Values estimated by a neural network for known or invented materials (not first-principles results).

We ran ML-r2SCAN+rVV10 on the CaI₂(0001)/cubic ZrO₂(111) interface and found that its d_min (film–substrate) is 3.4 Å.
We ran ML-r2SCAN+rVV10 on the Sn(100)/NbBO₄(110) interface and found that its d_min (film–substrate) is 2.4 Å.
We ran ML-r2SCAN+rVV10 on the KF(100)/SnO₂(110) interface, coincidence cell 3 and found that its d_min (film–substrate) is 2.1 Å.
We ran ML-r2SCAN+rVV10 on the Hf(0001)/Ta₂C(0001) interface and found that its d_min (film–substrate) is 2.8 Å.
When the Co₂B(110)/SrN₂O₆(111) interface is calculated with ML-r2SCAN+rVV10, the d_min (film–substrate) is 1.8 Å.
When the AlInN₂(100) [wurtzite (11-20)]/tetragonal GeO₂(110) interface is calculated with ML-r2SCAN+rVV10, the d_min (film–substrate) is 1.8 Å.
We ran ML-r2SCAN+rVV10 on P-31m Ta2N(10-10) on Pm-3m Rb3AuO(110) and found that its d_min (film–substrate) is 1.9 Å.
When the Cu(111)/PbTe(110) interface, coincidence cell 2 is calculated with ML-r2SCAN+rVV10, the d_min (film–substrate) is 2.6 Å.